Neural-network predictions.

CdS2O6F2 (space group P-3) was studied in ML-r2SCAN shifted to the HSE06 gap, where its ordinary index n_o at 589 nm (E ⊥ c) equals 1.55.

Within ML-r2SCAN shifted to the HSE06 gap, NaPbF3 (sodium lead fluoride) (space group R3c) is found to have an ordinary index n_o at 589 nm (E ⊥ c) of 1.71.

lanthanum fluoride sulfide (space group P6_3/mmc) was studied in ML-r2SCAN+rVV10 shifted to the HSE06 gap, where its ordinary index n_o at 589 nm (E ⊥ c) equals 2.30.

Ca4As2O (space group I4/mmm) was studied in ML-r2SCAN+rVV10 shifted to the HSE06 gap, where its ordinary index n_o at 589 nm (E ⊥ c) equals 2.99.

Li2MgSiS4 (space group I-42m) was studied in ML-r2SCAN shifted to the HSE06 gap, where its ordinary index n_o at 589 nm (E ⊥ c) equals 2.11.

Within ML-r2SCAN+rVV10 shifted to the HSE06 gap, Pa2O2Cl5 (space group P6_3) is found to have an ordinary index n_o at 589 nm (E ⊥ c) of 1.90.

Within ML-r2SCAN shifted to the HSE06 gap, TaH4CsBr2 (space group I4_1/amd) is found to have an ordinary index n_o at 589 nm (E ⊥ c) of 2.01.

C20H20AgF6Ho4P (space group I-4) was studied in ML-r2SCAN+rVV10 shifted to the HSE06 gap, where its ordinary index n_o at 589 nm (E ⊥ c) equals 1.90.

Within ML-r2SCAN+rVV10 shifted to the HSE06 gap, Cs2NaSb (cesium sodium antimonide) (space group P-3m1) is found to have an ordinary index n_o at 589 nm (E ⊥ c) of 3.27.

Within ML-r2SCAN+rVV10 shifted to the HSE06 gap, hexaiododisilane (space group R-3) is found to have an ordinary index n_o at 589 nm (E ⊥ c) of 2.24.

Within ML-r2SCAN shifted to the HSE06 gap, KBi(TeO4)2 (space group R32) is found to have an ordinary index n_o at 589 nm (E ⊥ c) of 2.01.

Within ML-r2SCAN+rVV10 shifted to the HSE06 gap, EuMg3As3 (space group R-3) is found to have an ordinary index n_o at 589 nm (E ⊥ c) of 3.33.